## monoclinic Li4Zr3Se8(100) in #12
ML-r²SCAN results
surface energy σ: 0.30 J/m2

## monoclinic Cu24As7S32At in #8, Mn-on-As substitution, growth conditions giving the lowest defect formation energy
ML-r2SCAN with HSE06 band edges results
remark: further charges may be stable
defect formation energy at mid-gap: 0.41 eV

## Na3Al5O8Se in P21/c
ML-HSE06 results
predicted electronic band gap: 4.31 eV

## AgSb2O6 in C2/c
ML-r²SCAN results
hole effective mass: 4.0 m₀

## amorphous SiO2/HfO2 gate stack with 75% Dy–25% Pm oxide dipole layer
ML-r²SCAN results
remark: a learned potential made the glass; this method failed a lab check; the HfO2 is largely crystalline
ΔV_T: -0.430 V

## La2Cu2O5 in Pna21
ML-r²SCAN results
incompressibility: 111 GPa

## monoclinic Zn2Pd6P in #12
ML-r²SCAN results
formation energy from the elements: -0.45 eV per atom

## Na7Nb8TlSe16 in P-1
ML-r²SCAN results
formation energy from the elements: -1.13 eV per atom

## TaVO5 in P21/c
ML-r²SCAN results
remark: without LO-TO splitting
highest-frequency Γ mode without LO–TO splitting: 1071 1/cm

## TaNb3N in P2/m, (100) surface
ML-r²SCAN results
work function Φ: 4.29 eV

## trigonal Tl2MoO4 in #164
ML-r²SCAN results
m_e*: 1.91 m₀

## Mg3VSe4 in Pm-3m, (110) surface
ML-r2SCAN+rVV10 results
surface energy σ: 0.86 J/m2

## Fm-3m TiC(100) on Cmce KO(111)
ML-r2SCAN+rVV10 results
remark: this method failed a lab check
interfacial work of separation: 0.41 J/m2

## TaNb2B6 in P6/mmm
ML-r2SCAN+rVV10 results
incompressibility: 310 GPa

## PtTe contact to PtSe2 monolayer
ML-r2SCAN+rVV10 with HSE06 band edges results
remark: this method failed a lab check
electron barrier height: 0.84 eV

## interface of GaSb0.8125As0.1875 with GaSb (substrate: InP(001))
ML-HSE06+SOC results
remark: this method failed a lab check
conduction band offset E_c(GaSb) − E_c(GaAs0.1875Sb0.8125): 0.18 eV